Output of a DFT surrogate for possibly hypothetical materials (not calculations)

ML-r2SCAN+rVV10 run on LiCd2GaSe4 (#121), temperature: 300 finished: lattice contribution to the thermal conductivity at 300 K (directional average, single isotope per element, r2SCAN + BTE) = 5 W/(m K)
ML-r2SCAN with HSE06 band edges run on CaV2O6 (#12), Li_Ca center, defect formation energy minimized over growth conditions (remark: further charges may be stable) finished: defect formation energy at mid-gap = 1.0 eV